Surrogate-model predictions

ML-estimated hybrid DFT (HSE06) predicts that an Al dopant on a Sc site next to a K dopant on a Sc site in cubic Sc2O3 (Ia-3, no. 206) has an E_b (positive if bound) for Al_Sc (q = +1) + K_Sc (q = +1) → (Al_Sc–K_Sc) (q = +2) of 1.03 eV.
surrogate hybrid DFT (HSE06) gives Cr migration by the interstitial mechanism in AlN (P63mc) (wurtzite, charge +2) a migration barrier of 2.39 eV.
estimated hybrid DFT (HSE06) predicts that a Li interstitial next to a Mn interstitial in GaN (remark: shallow levels aren't counted) has a charge-state transition level (+3/+2) referenced to the VBM of 1.08 eV.
surrogate hybrid DFT (HSE06) predicts that In on Zr's site next to interstitial Fe in monoclinic ZrO2 (P21/c) (remark: shallow levels aren't counted) has a charge-state transition level (+2/+1) referenced to the VBM of 1.92 eV.
ML-hybrid DFT (HSE06) predicts that a Br dopant on an O site next to a Na dopant on an In site in monoclinic ZnGaInO4 (P2/m, no. 10) (alloy in an ordered configuration) has an E_b (positive if bound) for Fermi energy at mid-gap of 1.23 eV.
surrogate hybrid DFT (HSE06) predicts that a Sb dopant on an Al site next to a Ta dopant on an Al site in alpha-Al2O3 (R-3c, no. 167) has an E_b (positive if bound) for Fermi energy at the valence band edge of -1.65 eV.
ML-estimated hybrid DFT (HSE06) gives a Sc dopant on a Ga site next to a Zn dopant on a Ga site in monoclinic Ga2O3 (remark: shallow levels aren't counted) a charge-state transition level (0/-1) under the CBM of 3.2 eV.
ML-hybrid DFT (HSE06) predicts that an As dopant on a Zn site next to a native Zn interstitial in ZnO (remark: shallow levels aren't counted) has a charge-state transition level (+5/+3) referenced to the VBM of 0.43 eV.